# Values estimated by a neural network for known or invented materials (not first-principles results)

Q: What does ML-r2SCAN+rVV10 with HSE06 band edges give for a SrSn (010) [Cmcm]/SrCN$_2$ (11$\bar{2}$0) [R$\bar{3}$m] stack (remark: this method failed a lab check)?
A: The n-type Schottky barrier is 0.98 eV.

Task: estimate the ML-r2SCAN+rVV10 with HSE06 band edges result for an Al (110) [Fm$\bar{3}$m]/AgInTe$_2$ (110) [I$\bar{4}$2d] stack (remark: this method failed a lab check).
Answer: n-type Schottky barrier 0.10 eV

Task: estimate the ML-r2SCAN+rVV10 with HSE06 band edges result for a PrH$_2$ (111) [Fm$\bar{3}$m]/In$_6$WO$_{12}$ (11$\bar{2}$0) [R$\bar{3}$] stack (remark: this method failed a lab check; 4f levels left out).
Answer: n-type Schottky barrier -0.02 eV

Task: estimate the ML-r2SCAN+rVV10 with HSE06 band edges result for a TiRu (110) [Pm$\bar{3}$m]/BaZrO$_3$ (110) [Pm$\bar{3}$m] stack (remark: this method failed a lab check).
Answer: n-type Schottky barrier 0.48 eV

Q: What does ML-r2SCAN+rVV10 with HSE06 band edges give for a CoGe$_2$ (110) [Cmce]/BeO (10$\bar{1}$0) [P6$_3$mc] stack (remark: this method failed a lab check)?
A: The n-type Schottky barrier is 5.10 eV.

Task: estimate the ML-r2SCAN+rVV10 with HSE06 band edges result for P63/mmc Ti(0001) on I-42d AgInS2(101) (remark: this method failed a lab check).
Answer: n-type Schottky barrier 0.10 eV

Task: estimate the ML-r2SCAN+rVV10 with HSE06 band edges result for a LaCuO$_3$ (10$\bar{1}$4) [R$\bar{3}$c]/PtO$_2$ (100) [Pnnm] stack (remark: this method failed a lab check).
Answer: n-type Schottky barrier 1.25 eV

Task: estimate the ML-r2SCAN+rVV10 with HSE06 band edges result for a ScAl$_3$ (100) [Pm$\bar{3}$m]/InTaO$_4$ (010) [P2/c] stack (remark: this method failed a lab check).
Answer: n-type Schottky barrier 0.94 eV